Surrogate-model predictions (not simulated directly)

We ran ML-r2SCAN meta-GGA on tetragonal CaHNNi (space group P4/nmm) and found that its predicted E$_{g}$ is 0.00 eV. When rhombohedral As$_{3}$Cr$_{2}$In$_{5}$Na$_{2}$Se$_{7}$ (space group R-3m) is calculated with ML-r2SCAN meta-GGA (remark: without LO-TO splitting), the ω$_{max}$(Γ) is 258 cm^-1. When Ca$_{3}$SnO (110)/Sr$_{4}$As$_{2}$O (001) is calculated with ML-r2SCAN+rVV10 with HSE06 band edges, the valence band offset of Ca$_{3}$SnO with respect to Sr$_{4}$As$_{2}$O is 2.12 eV. We ran ML-r2SCAN+rVV10 on cubic LiS$_{4}$Zr$_{2}$ (space group Fd-3m) and found that its enthalpy of formation is -1.79 eV atom⁻¹. When monoclinic CuMoNbO$_{6}$ (space group P2$_{1}$) is calculated with ML-r2SCAN meta-GGA (remark: without LO-TO splitting), the ω$_{max}$(Γ) is 891 cm^-1. When the tetragonal Mn$_{8}$O$_{33}$Sb$_{16}$ (110) surface (space group I-4m2) (from the bulk band edges) is calculated with ML-HSE06 hybrid DFT, the E$_{vac}$ − E$_{VBM}$ is 5.38 eV. When Rb2Ta2Ru2S2O17 (space group P-1) is calculated with ML-r2SCAN meta-GGA, the low-frequency dielectric constant is 18.0. We ran ML-r2SCAN+rVV10 with HSE06 band edges on Ta$_{4}$AlC$_{3}$ (0001) on a rhombohedral LaAlO$_{3}$ (11-20) substrate (remark: this method failed a lab check) and found that its n-SBH is 1.01 eV. We ran ML-r2SCAN+rVV10 with HSE06 band edges on MoSi$_{2}$ (001) on an As$_{2}$SO$_{6}$ (001) substrate (remark: this method failed a lab check) and found that its n-SBH is 2.29 eV. When interstitial H in monoclinic scandium(III) selenide (space group C2/m) is calculated with ML-r2SCAN with HSE06 band edges (remark: further charges may be stable), the ε(1+/0) − E$_{v}$ is 1.34 eV. We ran ML-r2SCAN meta-GGA on a-Co-W-Al (28 at.% W and 13 at.% Al, balance Co) (remark: a learned potential made the glass) and found that its formation energy is 0.14 eV atom⁻¹. We ran ML-HSE06 hybrid DFT on melt-quenched amorphous Si$_{28.6}$La$_{9}$O$_{45.5}$N$_{16.8}$ (remark: a learned potential made the glass) and found that its predicted E$_{g}$ including tail states is 4.53 eV. When the MoSe$_{2}$ monolayer/VTe$_{2}$ interface is calculated with ML-r2SCAN+rVV10, the rigid work of separation is 0.30 J m-2. We ran ML-r2SCAN meta-GGA on Hf7Al3Pd12Pt2 (space group Immm) and found that its bulk resistivity at room temperature is 57 μΩ-cm. We ran ML-r2SCAN meta-GGA on monoclinic Ge$_{4}$Pt$_{3}$Y$_{2}$Zn (space group P2/c) and found that its intraband plasma frequency is 4.46 eV. When HfMn14MoO28 (space group R3m) is calculated with ML-r2SCAN+U, the enthalpy of formation is -2.07 eV atom⁻¹. We ran ML-r2SCAN meta-GGA on triclinic CrO$_{28}$Ru$_{3}$Sr$_{12}$ (space group P1) and found that its bulk modulus B$_{0}$ is 80 GPa. We ran ML-r2SCAN+rVV10 with HSE06 band edges on Ru(0001) on HfSiO4(101) (zircon structure) and found that its n-SBH is 3.78 eV. We ran ML-r2SCAN+rVV10 with HSE06 band edges on Fm-3m LiCl(100) on P63mc MgTe(10-10) and found that its valence band offset of LiCl with respect to MgTe is -2.93 eV. We ran ML-r2SCAN+rVV10 on Ru(0001) on TaN-ended Ta2N(−12−11) (ε-Fe2N structure) (remark: this method failed a lab check) and found that its work of separation W$_{sep}$ is 4.96 J m-2. When Cl substituting for O in monoclinic C$_{16}$H$_{6}$O$_{8}$Pb$_{2}$ (space group C2/m) is calculated with ML-r2SCAN+rVV10 with HSE06 band edges (remark: further charges may be stable), the ε(1+/0) − E$_{v}$ is 2.13 eV. When the Zr$_{3}$In/In$_{2}$AsP (110) contact is calculated with ML-r2SCAN meta-GGA, the interfacial energy is -0.70 J m-2. When monoclinic Ba$_{2}$MoO$_{6}$Zr (space group C2/m) is calculated with ML-r2SCAN+U, the CBM effective mass is 0.79 m0. We ran ML-r2SCAN with HSE06 band edges on Ni substituting for Ge in monoclinic Ge$_{5}$Si$_{11}$ (space group Cm) (remark: further charges may be stable) and found that its ε(0/1−) − E$_{v}$ is 0.52 eV.